# Approximate values from a learned model for possibly hypothetical materials (not first-principles results)

formula  space group  functional  result
NaCuS  P4/nmm  ML-r2SCAN  electronic dielectric constant 6.0
Li3BN2  P21/c  ML-r2SCAN  electronic dielectric constant 3.5
Ba2NiUSe6  P-1  ML-HSE06, on the structure from r2SCAN+U  electronic dielectric constant 9
Li2UNb2O9  I-4  ML-r2SCAN  electronic dielectric constant 5.0
Ba3Te2S  P-3m1  ML-r2SCAN and r2SCAN+rVV10  electronic dielectric constant 5.1
Ge3TeO2  P3m1  ML-r2SCAN and r2SCAN+rVV10  electronic dielectric constant 12
Nd2ZnO4  I4/mmm  ML-HSE06  electronic dielectric constant 4.3
Zn6Si3HgAsS8  P21/c  ML-r2SCAN  electronic dielectric constant 6.5
Tl2Ge2O7  C2/m  ML-r2SCAN  ε_∞ (r2SCAN) 4.5
CeTaSiBO8  I-4m2  ML-r2SCAN  ε_∞ (r2SCAN) 5.3
Sr3NbF10  Cmcm  ML-HSE06  electronic dielectric constant 2.3
NaSiAg7S6  Pmn21  ML-HSE06  electronic dielectric constant 6.3
Ca2MgSe3  P-3m1  ML-r2SCAN  electronic dielectric constant 5.3
KFe2(OH)7  C2/c  ML-HSE06  electronic dielectric constant 2.9
Ag4Bi2S5  P-1  ML-r2SCAN  ε_∞ (r2SCAN) 10
NaTmHfO4  Pmc21  ML-r2SCAN  ε_∞ (r2SCAN) 3.7